Neural-network predictions for real and hypothetical materials (not first-principles results)

Formula  Functional  Interface energy [J/m^2]
MgY on AlAs(110)  ML-DFT (r2SCAN)  -1.19